Estimated by a model fitted to DFT

When a nearest-neighbor pair of Ta on the Hf site and Cd substituting for Hf in polar orthorhombic HfO2 is calculated with ML-estimated HSE06, the binding energy evaluated at the conduction band's bottom is -1.18 eV.